Machine-learning estimates, not calculations

fluorite calcium fluoride, vacancy–O complex (V<sub>Ca</sub>–O<sub>i</sub>) by ML-estimated DFT-HSE06 -> complex binding energy for V<sub>Ca</sub> (q = -2) + O<sub>i</sub> (q = -2) → (V<sub>Ca</sub>-O<sub>i</sub>) (q = -4) (positive = bound) -1.06 eV
wurtzite gallium nitride in P6<sub>3</sub>mc, Ga–N complex (Ga<sub>i</sub>–N<sub>i</sub>) by ML-predicted DFT-HSE06 -> complex binding energy for Ga<sub>i</sub> (q = +2) + N<sub>i</sub> (q = 0) → (Ga<sub>i</sub>-N<sub>i</sub>) (q = +2) (positive = bound) 2.69 eV
diamond-cubic germanium in Fd-3m, Sb–Ge complex (Sb<sub>Ge</sub>–Ge<sub>i</sub>) by ML-estimated DFT-HSE06 (remark: shallow levels aren't counted) -> E<sub>c</sub> − ε(3+/+) 0.61 eV
tetragonal strontium titanate, Nb diffusing interstitially, charge state +3 by ML-estimated DFT-HSE06 -> migration barrier 1.71 eV